ZrPt₂MgGa in I4̄m2; ML-r²SCAN; imaginary part of the interband dielectric function at 0.5 eV: 47
Y₂PdRu₃In₄ in Fm3̄m; ML-r²SCAN; imaginary part of the interband dielectric function at 0.5 eV: 70
CuSn₆Au in P4/mmm; ML-r²SCAN; imaginary part of the interband dielectric function at 0.5 eV: 161
Ni₂Cu₃Zn₂ in P1̄; ML-r²SCAN; imaginary part of the interband dielectric function at 0.5 eV: 54
BaIr₂InGa in P4/nmm; ML-r²SCAN; imaginary part of the interband dielectric function at 0.5 eV: 44.7
Hf₃PdSb₃ in C2/m; ML-r²SCAN; imaginary part of the interband dielectric function at 0.5 eV: 55
Mg5TeRh4 in C2/m; ML-r²SCAN; imaginary part of the interband dielectric function at 0.5 eV: 53
Ca9Hf5Ni3Bi2Au in I-4m2; ML-r²SCAN+rVV10; imaginary part of the interband dielectric function at 0.5 eV: 37.2
IrCuBi in R32; ML-r²SCAN; imaginary part of the interband dielectric function at 0.5 eV: 51
GdTm₇Ag₄B₁₄Ir₂₁ in P6/mmm; ML-r²SCAN; imaginary part of the interband dielectric function at 0.5 eV: 41.7
Zr₂Cu₃Al in P6₃/mmc; ML-r²SCAN; imaginary part of the interband dielectric function at 0.5 eV: 72
SrCaZnSn7Rh7 in P-1; ML-r²SCAN; imaginary part of the interband dielectric function at 0.5 eV: 53
BaPt₃ in P6₃/mmc; ML-r²SCAN; imaginary part of the interband dielectric function at 0.5 eV: 35.0
ErNiSc₂ in Cmcm; ML-r²SCAN; imaginary part of the interband dielectric function at 0.5 eV: 55
Y₄TiAg₃Pt₂ in Fmm2; ML-r²SCAN; imaginary part of the interband dielectric function at 0.5 eV: 78
Bi₂Cu in C2/m; ML-r²SCAN; imaginary part of the interband dielectric function at 0.5 eV: 83